# Estimates from a network trained on simulations for real and hypothetical materials

1. RbHg$_{3}$I$_{7}$ [C2]: ML-r2SCAN+rVV10 shifted to the HSE06 gap onset of direct absorption at 1 per μm 2.70 eV
2. amorphous (Nb$_{2}$O$_{5}$)$_{0.287}$(Ta$_{2}$O$_{5}$)$_{0.264}$(TiO$_{2}$)$_{0.45}$: ML-r2SCAN+rVV10 (remark: a learned potential made the glass) mean coordination of the cations 5.57
3. ordered Hf$_{0.5}$Ti$_{0.5}$InW [P4/mmm]: ML-r²SCAN permittivity at 633 nm (ε1) 3.5
4. Ag$_{2}$CoI$_{4}$ [I$\bar{4}$2m]: ML-r2SCAN+U+rVV10 net moment 0.000 μB/atom
5. Cd$_{2}$SnSe$_{3}$F$_{2}$ [P$\bar{1}$]: ML-r2SCAN + spin-orbit coupling valence spin splitting 0.00 meV
6. NaHg(SO$_{4}$)$_{2}$ [C2/m]: ML-r2SCAN shifted to the HSE06 gap onset of direct absorption at 10 per μm 2.42 eV
7. TmCuAs2 [P4/nmm]: ML-r²SCAN states at Fermi level 0.195 per eV per atom
8. BeZnSi$_{2}$P$_{4}$ [I$\bar{4}$], Sb$_\text{Si}$: ML-HSE06 (remark: further charges may be stable) transition level below conduction band (+1/0) 0.21 eV
9. Ge$_{16}$Mo$_{9}$Pd$_{3}$ [Cmmm]: ML-r²SCAN unscreened plasma energy of free electrons 2.17 eV
10. Sc$_{3}$Zr$_{2}$Co [Pmmm]: ML-r²SCAN elastic constant (C33) 114 GPa
11. Rb$_{2}$Mn$_{3}$Se$_{4}$ [Ibam]: ML-r2SCAN+rVV10 vibrational free energy (200 K) -8.9 meV/atom
12. Cr$_{2}$Fe$_{3}$Cu$_{9}$ [P4/mmm]: ML-r²SCAN Poisson ratio 0.323
13. ZrNi$_{6}$Cu [P4/mmm]: ML-r²SCAN (remark: probably metallic, and in good metals electrons carry most of the heat) minimum lattice thermal conductivity 1.26 W/(m K)
14. Au$_{2}$Ag$_{3}$InSb$_{4}$ [P$\bar{4}$m2]: ML-r2SCAN+rVV10 interband ε2 (5 eV) 5.19
15. Li$_{2}$CS$_{3}$ [Cmc2$_{1}$]: ML-r²SCAN longitudinal sound speed 4.88 km/s
16. Lu$_{3}$Mn$_{5}$O$_{14}$ [R$\bar{3}$m]: ML-r2SCAN+U shifted to the HSE06 gap refractive index at long wavelengths 2.52
17. NaH$_{3}$ [Pnma]: ML-r2SCAN + spin-orbit coupling conduction spin splitting coefficient α 0.0000 eV Å
18. Cu5Ir4Ru5 [Cmmm]: ML-r²SCAN least unscreened plasma energy over polarisations 3.21 eV
19. Y$_{5}$Te$_{2}$P$_{5}$Ir$_{3}$ [Cmme]: ML-r²SCAN bulk over shear modulus 1.99
20. Ba$_{3}$PuNp$_{2}$Sn$_{3}$O$_{18}$ [P$\bar{4}$]: ML-r2SCAN shifted to the HSE06 gap refractive index at 589 nm (across c) 2.16
21. KYMnSe$_{3}$ [Cmcm]: ML-r2SCAN+rVV10 shifted to the HSE06 gap refractive index at long wavelengths 2.29
22. Ba3BPS7 [Pnma]: ML-r2SCAN + spin-orbit coupling conduction spin splitting coefficient α 0.0000 eV Å
23. Al$_{0.625}$Ga$_{0.375}$As$_{0.3125}$P$_{0.6875}$/Al$_{0.75}$Ga$_{0.25}$As$_{0.5}$Sb$_{0.5}$ interface, coherently strained to (001)-oriented GaAs: ML-HSE06 + spin-orbit coupling estimated first layer's gap 1.85 eV
24. AlGa2CrSe6 [C2/c]: ML-r²SCAN distance to the next valence band of its spin 0.014 eV